According to ML-HSE06, Ti4BiO4(AsO4) [P-1] has an estimated band gap E$_{g}$ of 1.5 eV.

According to ML-r2SCAN with HSE06's shift, amorphous Si81Sr19 oxynitride with 73% N (remark: a learned potential made the glass; this method failed a lab check) has an estimated Tauc-plot optical bandgap of 4.6 eV.

At the ML-r2SCAN level, a neutral missing P atom in AsBePZr [Cc] (phosphorus-rich environment) shows a formation energy of 3.3 eV.

At the ML-HSE06 on a learned potential's paths level, V$_{\mathrm{Sr}}$ migration in As$_{2}$O$_{6}$Sr [P$\bar{3}$1m] (ion charge: 2, path: the easiest) shows a migration energy barrier of 2.1 eV.

According to ML-r2SCAN with HSE06 band edges, a Mo$_{3}$Ga/N-terminated diamond (110) Schottky junction (remark: this method failed a lab check) has an n-type Schottky barrier height of 2.7 eV.

At the ML-r2SCAN level, AlBCu$_{2}$Te$_{4}$ [I$\bar{4}$] shows an electron effective mass of 0.5 m0.

According to ML-r2SCAN, over all directions, CdS$_{7}$Sb$_{4}$ [P$\bar{3}$m1] has an electron effective mass of 0.3 m0.

At the ML-HSE06 level, BaH$_{3}$Sb [Pm$\bar{3}$m] shows a high-frequency dielectric constant of 7.0.

At the ML-HSE06 with spin–orbit coupling level, an InAs/In$_{0.1875}$Al$_{0.8125}$As$_{0.4375}$Sb$_{0.5625}$ heterostructure, pseudomorphic on ZnS$_{0.25}$Te$_{0.75}$(110) (remark: this method failed a lab check) shows a ΔE$_{v}$ (InAs relative to In$_{0.1875}$Al$_{0.8125}$As$_{0.4375}$Sb$_{0.5625}$) of 0.0 eV.

According to ML-r2SCAN, a ZrGa$_{2}$/AlGaN$_{2}$ (10$\bar{1}$0) Schottky junction has an interfacial energy per unit area (γ$_{int}$) of 1.2 J/m².

At the ML-r2SCAN level, Ta2O5 [C2] shows an electron effective mass of 1.3 m0.

At the ML-r2SCAN level, Ca$_{2}$O$_{7}$P$_{2}$ [C2/c] (remark: without LO-TO splitting) shows a maximum zone-center phonon frequency (no LO-TO splitting) of 1191 1/cm.